Learned estimates of DFT results for possibly hypothetical materials (not first-principles results)

ML-DD-RSH-CAM run on Ca2Zn3TeS4 [I-4m2], S vacancy (remark: further charges may be stable) finished: (0/-) thermodynamic transition level above the valence band edge = 2.44 eV
ML-r²SCAN with HSE06 band edges run on Ca3In2Si3O12 [Ia-3d], F_O defect (remark: further charges may be stable) finished: (0/-) thermodynamic transition level above the valence band edge = 5.06 eV
ML-r²SCAN with HSE06 band edges run on Be3Zn3P4 [Pmm2], Sc_Be defect (remark: further charges may be stable) finished: (0/-) thermodynamic transition level above the valence band edge = 1.17 eV
ML-r²SCAN with HSE06 band edges run on SrZn2As2 [P-3m1], Zn vacancy (remark: further charges may be stable) finished: (0/-) thermodynamic transition level above the valence band edge = 0.00 eV
ML-r²SCAN with HSE06 band edges run on CoGeTe [Pbca], N on Te's site (remark: further charges may be stable) finished: (0/-) thermodynamic transition level above the valence band edge = 0.34 eV
ML-r²SCAN with HSE06 band edges run on TlPd2S3 [P-3m1], N_S defect (remark: further charges may be stable) finished: (0/-) thermodynamic transition level above the valence band edge = 0.75 eV
ML-DD-RSH-CAM run on Li8N2Te [I41md], Mg on Li's site (remark: further charges may be stable) finished: (0/-) thermodynamic transition level above the valence band edge = 3.63 eV
ML-HSE06 run on BGa3N4 [Cm], N_i defect (remark: further charges may be stable) finished: (0/-) thermodynamic transition level above the valence band edge = 2.22 eV